| Compound | Space group | Case | Method | Remark | Result |
|---|---|---|---|---|---|
| Si₂Sn₉Pb₃Se₁₆ | #18 | - | ML-r2SCAN and r2SCAN+rVV10 | - | static dielectric constant 46 |
| LaThAlZn₂In | #35 | - | ML-r²SCAN | - | formation energy -0.5 eV per atom |
| Ca(SeCN)₂ | #15 | - | ML-r²SCAN | - | electronic permittivity 3.9 |
| BaCa₂In₂Ag₂Bi₅ | #164 | - | ML-r2SCAN+rVV10 | - | shear modulus 16 GPa |
| Mo₃Si/Ge(110) | - | - | ML-r2SCAN with HSE06 band edges | this method failed a lab check | electron barrier 0.5 eV |
| Ba4Nb2O9 | P63/m | Mo on Nb's site | ML-HSE06 | further charges may be stable | transition level above valence band (0/-1) 4.1 eV |
| 4H-SiC covered by a-Hf₀.₈Pr₀.₂O₁.₉ | - | - | ML-r2SCAN with hybrid band edges | a learned potential made the glass; this method failed a lab check; 4f levels left out | electron barrier 0.7 eV |
| PbHf0.25Ti0.75O3/KTa0.75Nb0.25O3 on Ba0.5Pb0.5TiO3(001) | - | - | an ML model of a dielectric-dependent hybrid+SOC | this method failed a lab check | electron barrier from the first layer into the second 0.0 eV |
| (021) YTa₄S₈ surface | #64 | - | ML-r²SCAN | - | surface energy 0.8 J/m² |
| rhombohedral MgCN₂(011̄2)/hexagonal CuScO₂(101̄0) | - | - | ML-r2SCAN+rVV10 with HSE06 band edges | - | valence offset (film less substrate) -0.8 eV |
| gamma-Sr₃WO₆ | - | O interstitial, Δμ at the growth limit of lowest defect ΔHf | ML-r2SCAN with HSE06 band edges | further charges may be stable | formation energy with Fermi level in mid gap 1.7 eV |
| Ca6Ac2Si2PdO14 | P1 | - | ML-r²SCAN | - | electronic permittivity 3.7 |
| a-(Al₂O₃)₀.₅₉₄(P₂O₅)₀.₂₄₅(HfO₂)₀.₁₁₃(La₂O₃)₀.₀₄₇ | - | - | ML-r2SCAN with HSE06's shift | a learned potential made the glass; this method failed a lab check | predicted Tauc gap 6.5 eV |
| Sr₂InAlO₅ | #11 | - | ML-HSE06 | - | predicted band gap 4.0 eV |
| amorphous Ti69Se31 oxide | - | - | ML-r2SCAN+rVV10 | a learned potential made the glass | density 4.0 g/cm³ |
| R-3c GaF3(01-12) on P4/mmm FePd(001) | - | - | ML-r2SCAN+rVV10 | this method failed a lab check | work of separation 1.6 J/m² |
| a-Ga₁₀S₉₀ (at.%) | - | - | ML-HSE06 | a learned potential made the glass | predicted gap without tail states 2.6 eV |
| PtIn₆Ge₂O₉ | #225 | Fe substitutional on Pt | ML-r2SCAN with HSE06 band edges | further charges may be stable | transition level above valence band (+1/0) 1.0 eV |
| Mg₁₅Zn | #187 | Zn–Mg antisite pair, charge: 0 | ML-r²SCAN | - | energy to exchange two nearby atoms -0.1 eV |
| F₃Nb₂Se | #38 | - | ML-r²SCAN | - | bulk modulus 53 GPa |
| a-Si₀.₆₉Mg₀.₂₆La₀.₀₅O₀.₈₇₅N₀.₅₆ | - | - | an ML model of a learned potential | - | density 3.0 g/cm³ |
| ReF4 | I4/mmm | (114) surface | ML-r2SCAN+rVV10 | - | ionization potential 7.7 eV |
| Zn | #194 | Zn interstitial migration, path: the easiest | ML-r2SCAN on a learned potential's paths | - | migration barrier 0.0 eV |
| Ta₆V₃Ni₃C₂ | #44 | - | ML-r²SCAN | - | predicted band gap 0.0 eV |
| (001) Si surface | #229 | - | ML-r²SCAN | - | surface energy 1.1 J/m² |
| Pnma TiSi(110) on F-43m CdS(110) | - | - | ML-r2SCAN+rVV10 with HSE06 band edges | this method failed a lab check | electron barrier 0.1 eV |
| Pd(111)/Y₂Si₂O₇(110) stack | - | - | ML-r2SCAN+rVV10 with HSE06 band edges | - | electron barrier 3.1 eV |
| KSbO3 | R-3 | - | ML-r²SCAN | - | formation energy -1.8 eV per atom |
| a-ZrO₂ with an Al₃Hf overlayer | - | - | ML-r²SCAN | a learned potential made the glass; this method failed a lab check | effective work function 3.7 eV |
| Ca₃CoTe₄ | #215 | - | ML-r2SCAN+rVV10 | - | static dielectric constant 7 |
| Ba₅Sb₃F | #140 | calculated at 300 K | ML-r2SCAN+rVV10 | - | isotopically pure lattice thermal conductivity 0.6 W/(m K) |
| CrPt5Te | P4/mmm | - | ML-r²SCAN | - | bulk modulus 180 GPa |